Estimated by a model fitted to DFT

crystal & functional & remark & work of separation [J/m2] \\
\hline
I4/mcm Ni2B(101) on P4/mbm V3B2(110) & ML-estimated r2SCAN+rVV10 & - & 5.17 \\
film of P-3m1 Sb2Te(0001) on F-43m GaP(111)A & ML-estimated r2SCAN+rVV10 & this method failed a lab check: work of separation & 0.82 \\
Fm-3m Pd(110) on P212121 Ag2SiO3(001) & ML-estimated r2SCAN+rVV10 & this method failed a lab check: work of separation & 2.14 \\
Ni(001)/molybdenum disilicide-type MoSi2(110) interface & ML-estimated r2SCAN+rVV10 & this method has passed no lab check, and failed one on pairs that react & 4.57 \\
film of Fm-3m CaS(100) on I-42d CdGeAs2(100) & ML-estimated r2SCAN+rVV10 & - & 0.67 \\
film of Fd-3m LaRu2(111) on Imm2 SrSi6N8(010) & ML-estimated r2SCAN+rVV10 & this method failed a lab check: work of separation & 2.18 \\
film of P4/nmm AgLaOS(102) on I-42d CdGeAs2(101) & ML-estimated r2SCAN+rVV10 & - & 0.45 \\
film of Pm-3m NdHg(111) on R-3c LaAlO3(0001) & ML-estimated r2SCAN+rVV10 & this method failed a lab check: work of separation & 1.42 \\